Machine-learning estimates, not calculations

| compound | functional | remark | work of separation [J/m²] |
|---|---|---|---|
| hexagonal titanium (10$\bar{1}$0) on top of tetragonal barium hydride iodide (001) | surrogate r2SCAN+rVV10 | this method failed a lab check: work of separation | 0.8 |
| B2 PrCd (100) on top of hexagonal magnesium (10$\bar{1}$1) | surrogate r2SCAN+rVV10 | - | 1.5 |
| orthorhombic Ag$_{3}$Sn (100) on top of cubic titanium nitride (100) | surrogate r2SCAN+rVV10 | - | 1.2 |
| cubic LuRh$_{2}$ (111) on top of hexagonal tungsten diselenide (0001) | surrogate r2SCAN+rVV10 | this method failed a lab check: work of separation | 1.1 |
| hexagonal YGa$_{2}$ (11$\bar{2}$0) on top of hexagonal SrPd$_{5}$ (10$\bar{1}$0) | surrogate r2SCAN+rVV10 | - | 3.9 |
| cubic Mo$_{3}$Ge (100) on top of MAX-phase V$_{2}$GaC (0001) | surrogate r2SCAN+rVV10 | - | 5 |
| CsCl-type YbPd (111) on top of orthorhombic trinickel boride (001) | surrogate r2SCAN+rVV10 | - | 3.4 |
| trigonal nickel ditelluride (0001) on top of cubic silicon (111) | surrogate r2SCAN+rVV10 | this method failed a lab check: work of separation | 1.7 |
| tetragonal CoPt (101) on top of orthorhombic LaRh (010) | surrogate r2SCAN+rVV10 | - | 2.8 |
| Fm-3m TiN(100) on Cmmm Ta5B6(111) | surrogate r2SCAN+rVV10 | - | 2 |
| R-3m RbLaO2(10-14) on C2/c Bi2Se3O10(100) | surrogate r2SCAN+rVV10 | - | 1.1 |
| P4/mmm CuAu(110) on P63/mmc Co(10-10) | surrogate r2SCAN+rVV10 | - | 3.1 |
| iridium (001)/aluminium diboride-structured scandium diboride (10$\bar{1}$1) interface | surrogate r2SCAN+rVV10 | this method has passed no lab check, and failed one on pairs that react | 4.7 |
| P-3m1 Sb2Te(0001) on P21/c Ba2Bi2O5(10-1) | surrogate r2SCAN+rVV10 | this method failed a lab check: work of separation | 0.3 |
| anti-ThCr2Si2-type Gd$_{2}$BiO$_{2}$ (001) on top of cubic cobalt monosilicide (100) | surrogate r2SCAN+rVV10 | - | 2.4 |
| P63/mmc Ti2AlC(0001) on Cmcm TaB(010) | surrogate r2SCAN+rVV10 | - | 5.4 |
| hexagonal niobium diboride (11$\bar{2}$0) on top of tetragonal Cr$_{5}$B$_{3}$ (001) | surrogate r2SCAN+rVV10 | - | 5.2 |
| Fm-3m Co2FeAl(100) on F-43m CdS(100) | surrogate r2SCAN+rVV10 | this method failed a lab check: work of separation | 2.5 |
| niobium (110)/Si-terminated caesium chloride-structured ruthenium monosilicide (111) interface | surrogate r2SCAN+rVV10 | this method has passed no lab check, and failed one on pairs that react | 4.1 |
| cubic LaPd$_{3}$ (111) on top of body-centered cubic sodium (100) | surrogate r2SCAN+rVV10 | - | 1.2 |
| Fm-3m TbTe(100) on Pnnm OsSb2(010) | surrogate r2SCAN+rVV10 | this method failed a lab check: work of separation | 1.2 |
| cubic niobium-germanium (100) on top of cubic yttrium dodecaboride (100) | surrogate r2SCAN+rVV10 | - | 5.3 |
| Fm-3m Pb(111) on P-62m TaN(10-10) | surrogate r2SCAN+rVV10 | - | 2.3 |
| P-Ti$_{3}$AlC (100) on top of hexagonal Pt$_{2}$B (0001) | surrogate r2SCAN+rVV10 | - | 4.2 |